Output of a DFT surrogate for materials that may not exist (not simulated directly)

[ML-DFT (r2SCAN)] Ca6Y7Zn3GaO21 (space group R3m): ε∞ = 3.62
[ML-r2SCAN+rVV10] amorphous B43H31N26 at 2.651 g/cm³ (remark: a learned potential made the glass): Young's modulus of elasticity = 420 GPa
[ML-r2SCAN+rVV10 with HSE06 band edges] P63/mmc MoS2(0001) on R-3c NaNO3(10-11): valence-band edge of the film above that of the substrate = 2.18 eV
[ML-DFT (r2SCAN)] Cd in the Cu matrix (T = 800 K): free energy of grain boundary segregation = -0.49 eV
[ML-r2SCAN+rVV10] C14H10ClN3O3P (space group P-1): estimated band gap = 2.32 eV
[ML-r2SCAN+rVV10] rhombohedral GeSnTe3 (space group R-3): rigidity modulus = 10.6 GPa
[ML-r2SCAN+rVV10] BiFeO3(11-20) grown on RbHoSe2(10-14), fit 3 (remark: this method failed a lab check): work of separation W_sep = 1.01 J m⁻²
[an ML model of the study of adsorption in HSE06+D4 (starting from r2SCAN's structures)] GdScO3 (space group R-3), (01-12) surface: HSE06-D4 adsorption energy of OH = 1.00 eV